Formula	Symmetry	Case	Theory	Result
Fe2CoNi9	P4/mmm	(001) surface	an ML model of the study of adsorption in HSE06+D4 (starting from r²SCAN's structures)	adsorption energy of CH3 by HSE06+D4 0.30 eV
RuIr5Ga4	P4/mmm	(112) surface	an ML model of the study of adsorption in HSE06+D4 (starting from r²SCAN's structures)	adsorption energy of H by HSE06+D4 -0.97 eV
triclinic NiCo3Sn6Te6(001) surface	No. 1	-	ML-BEEF-vdW, on RPBE's structures	adsorption energy of O by BEEF-vdW 0.75 eV
Y2Ag3BiSe6	C2/m	(100) surface	an ML model of the study of adsorption in HSE06 (starting from r²SCAN's structures)	adsorption energy of S by HSE06 0.62 eV
triclinic SrLa2IrO6(1-11) surface	No. 2	-	ML-RPBE	adsorption energy of H by RPBE -0.81 eV
tetragonal MgIr4As2(211) surface	No. 136	-	ML-RPBE	adsorption energy of H by RPBE -0.53 eV
cubic Fe2Zn3Si(311) surface	No. 227	-	ML-DFT (r2SCAN)	adsorption energy of NH3 by r2SCAN -0.95 eV
tetragonal Ti3Ga3W4(111) surface	No. 136	-	ML-RPBE	adsorption energy of N by RPBE -2.21 eV